Learned estimates of DFT results for known or invented materials

With ML-r2SCAN+U+rVV10 and HSE06, we obtain for SeH2FeO3 in #148 a birefringence of 0.072.
With ML-HSE06, we obtain for Fr2GeF6 in P63mc a birefringence of 0.007.